Machine-learning estimates, not calculations

Compound	Method	Work of separation W_sep [J/m²]
orthorhombic Sr₃SiO(001) covered by cubic ZnSe(110)	ML-predicted r2SCAN+rVV10	1.22